- Sr2TaN3 in P3, for T = 300 K: ML-r2SCAN meta-GGA κ_lat without phonon-isotope scattering 3.6 W/(m K)
- Mg2Sc2Ti2NbC2 in C2/m: ML-r2SCAN meta-GGA modulus of rigidity (G) 50 GPa
- KBa3Ir2Ta2O12 in Pn-3m: ML-r2SCAN meta-GGA predicted band-gap energy 0.00 eV
- La4Pr3GdFe8O24 in P4/mmm: ML-HSE06 hybrid DFT (remark: 4f levels left out) predicted band-gap energy 3.21 eV
- LiCa4GaAs4 in P21, Ca(Ga) defect: ML-HSE06 hybrid DFT (remark: further charges may be stable) ε(+/0) − Ev 0.01 eV
- Ca2IrGa2 in Immm: ML-r2SCAN meta-GGA modulus of rigidity (G) 33.2 GPa
- KSrUBr6 in P-31c: ML-r2SCAN+U and HSE06 electronic dielectric constant 2.81
- MnNb4TcMo12 in P-3m1, (01-11) surface: ML-r2SCAN meta-GGA E_vac − EF 3.98 eV
- amorphous Si0.6Mg0.32Ti0.08OxNy (N/(N+O) = 0.09): ML-r2SCAN meta-GGA (remark: a learned potential made the glass) E_form -2.75 eV per atom
- Zr3Pd4Bi2Sb2 in I-42m, (110) surface, from the bulk band edges: ML-r2SCAN meta-GGA ionization potential (IP) 4.36 eV
- RbK2TaSe4 in Ima2: ML-HSE06, on the structure from r2SCAN+rVV10 ε∞ (HSE06) 3.80
- Zn3Pt on amorphous HfO2: ML-r2SCAN meta-GGA (remark: a learned potential made the glass) unrelaxed W_sep 1.22 J m-2